# Neural-network predictions for possibly hypothetical materials (not calculations)

ML-DFT-r2SCAN run on Al4NiGe6Pt3 in P4/m finished: interband ε2 at 0.5 eV = 61
ML-DFT-r2SCAN run on Nd6Hf2Sc6Ga9Ge3Pt20 in P-3m1 finished: interband ε2 at 0.5 eV = 64
ML-r2SCAN+rVV10 run on Ba3Pd4Bi4 in Immm finished: interband ε2 at 0.5 eV = 38.9
ML-DFT-r2SCAN run on La2In4AuTa3 in P4_2/mmc finished: interband ε2 at 0.5 eV = 53
ML-DFT-r2SCAN run on W2Rh9Cu in P4/mmm finished: interband ε2 at 0.5 eV = 81
ML-DFT-r2SCAN run on Sr2MnIn3As4 in P-4m2 finished: interband ε2 at 0.5 eV = 11.5
ML-DFT-r2SCAN run on rock-salt erbium monosulfide finished: interband ε2 at 0.5 eV = 6.1
ML-DFT-r2SCAN run on HfCuSnP in P4/nmm finished: interband ε2 at 0.5 eV = 39.5
ML-DFT-r2SCAN run on Y3RhPd2TlSn2 in Amm2 finished: interband ε2 at 0.5 eV = 25.4
ML-DFT-r2SCAN run on Ca2CuGe3 in Fmmm finished: interband ε2 at 0.5 eV = 21.0
ML-DFT-r2SCAN run on Ba2Pt6CuGa in R-3m finished: interband ε2 at 0.5 eV = 46
ML-DFT-r2SCAN run on Ca3HfPt4 in P4/mmm finished: interband ε2 at 0.5 eV = 58
ML-DFT-r2SCAN run on GaCo2Ag2Sn5Pt2 in I4/mcm finished: interband ε2 at 0.5 eV = 60
ML-r2SCAN+rVV10 run on In10Se5Br3Cl2 in P6/mmm finished: interband ε2 at 0.5 eV = 16.8
ML-DFT-r2SCAN run on SrRu2Ga in Pmmn finished: interband ε2 at 0.5 eV = 22.3
ML-DFT-r2SCAN run on CaIn2Sn2 in P21/m finished: interband ε2 at 0.5 eV = 103
ML-DFT-r2SCAN run on La2Ru4AsP3 in I4/mmm finished: interband ε2 at 0.5 eV = 29.3
ML-r2SCAN+rVV10 run on PdPtS4 in P2/m finished: interband ε2 at 0.5 eV = 5.9
ML-DFT-r2SCAN run on Lu5ON4 in Immm finished: interband ε2 at 0.5 eV = 3.74
ML-DFT-r2SCAN run on HfRhIrPt in F-43m finished: interband ε2 at 0.5 eV = 43.4
ML-DFT-r2SCAN run on Zr2Ni2Ga in P4/mbm finished: interband ε2 at 0.5 eV = 55
ML-DFT-r2SCAN run on TaMn3Rh4 in P4/mmm finished: interband ε2 at 0.5 eV = 33.5
ML-DFT-r2SCAN run on Mg2Zn2Ga2Rh in Amm2 finished: interband ε2 at 0.5 eV = 59
ML-DFT-r2SCAN run on In2YAg3 in Cmmm finished: interband ε2 at 0.5 eV = 54